Machine-learning estimates, not calculations

Calculations on an orthorhombic Ni$_2$Ge(001)/C15 YNi$_2$(100) stack with ML-predicted r²SCAN+rVV10 yield an interfacial work of separation of 3.65 J m⁻².

Calculations on P-6m2 WC(10-10) on I4/mcm Zr2Ni(110) with ML-predicted r²SCAN+rVV10 yield an interfacial work of separation of 4.76 J m⁻².